Estimated by a model fitted to DFT

| crystal | system | functional | pair binding energy (energy cost of separating the pair) for (Cu<sub>Hf</sub>–La<sub>Hf</sub>)<sup>0</sup> formed from Cu<sub>Hf</sub><sup>0</sup> + La<sub>Hf</sub><sup>0</sup> [eV] |
|---|---|---|---|
| m-hafnium oxide | substitutional copper on the hafnium site complexed with substitutional lanthanum on the hafnium site (CuHf–LaHf) | ML-predicted HSE06 | 1.47 |